Estimated by a model fitted to DFT

Formula  Functional  Interfacial work of separation [J/m2]
P63/mmc NiSb(10-10) on Fm-3m Ir2P(111)  surrogate r²SCAN+rVV10  2